Estimates from a network trained on simulations for possibly hypothetical materials

KCu2NbSe4 [Ama2], N on Se's site by ML-HSE06 (remark: further charges may be stable) -> (0/-1) CTL above the VBM 0.61 eV
P-3m1 Ni2In3(0001) on P42/nmc ZrO2(001) by ML-r2SCAN+rVV10 with HSE06 band edges (remark: this method failed a lab check) -> n-type SBH 1.06 eV
rhombohedral ZrTa(PO4)3 [R3c] by ML-r2SCAN -> static relative permittivity 9.7
Ba0.9Ga0.1O1.05/ML WS2 gate stack by ML-r2SCAN with hybrid band edges (remark: a learned potential made the glass; this method failed a lab check) -> CBO (Ba0.9Ga0.1O1.05 relative to WS2) 2.60 eV